Estimated by a model fitted to DFT

Task: estimate the estimated r²SCAN+rVV10 result for the TmIn3 (111) [Pm-3m]/SrMg2Sb2 (0001) [P-3m1] interface (remark: this method failed a lab check: work of separation).
Answer: W_sep 0.9 J m⁻²

Q: What does estimated r²SCAN+rVV10 give for the NdGa2 (10-12) [P6/mmm]/TiRu (100) [Pm-3m] interface?
A: The W_sep is 4 J m⁻².

Q: What does estimated r²SCAN+rVV10 give for P4132 Ta3Al2C(100) on Fm-3m YSb(100)?
A: The W_sep is 2.1 J m⁻².

Task: estimate the estimated r²SCAN+rVV10 result for the HfH2 (101) [I4/mmm]/Pt5Se4 (001) [P2_1/c] interface.
Answer: W_sep 1.8 J m⁻²

Q: What does estimated r²SCAN+rVV10 give for the PtSn (10-10) [P6_3/mmc]/Li2S (110) [Fm-3m] interface (remark: this method failed a lab check: work of separation)?
A: The W_sep is 0.9 J m⁻².

Task: estimate the estimated r²SCAN+rVV10 result for Cd(0001) on In2O3(0001) (corundum structure) (remark: this method failed a lab check: a work of adhesion's change between two substrates).
Answer: W_sep 1.1 J m⁻²

Q: What does estimated r²SCAN+rVV10 give for P63/mmc CrSb(10-10) on P4/mmm PdHg(111)?
A: The W_sep is 1.9 J m⁻².

Task: estimate the estimated r²SCAN+rVV10 result for the Zr2InN (0001) [P6_3/mmc]/CoSi2 (111) [Fm-3m] interface.
Answer: W_sep 4.2 J m⁻²

Task: estimate the estimated r²SCAN+rVV10 result for the YNi2 (100) [Fd-3m]/PtS (112) [P4_2/mmc] interface (remark: this method failed a lab check: work of separation).
Answer: W_sep 4.1 J m⁻²

Q: What does estimated r²SCAN+rVV10 give for the Cu2SiS3 (010) [Cc]/SiC (110) [F-43m] interface?
A: The W_sep is 1.7 J m⁻².

Task: estimate the estimated r²SCAN+rVV10 result for the Sb2Te3 (0001) [R-3m]/Cr2O3 (01-12) [R-3c] interface.
Answer: W_sep 0.5 J m⁻²

Q: What does estimated r²SCAN+rVV10 give for the NbAs (103) [I4_1md]/Ti6Ge5 (010) [Ibam] interface?
A: The W_sep is 2.6 J m⁻².